Machine-learning estimates for real and hypothetical materials (not calculations).

Crystal	Symmetry	Method	Adsorption energy of H by RPBE [eV]
AuV₁₂Ge₃(100) surface	Pmmm	ML-RPBE	-0.92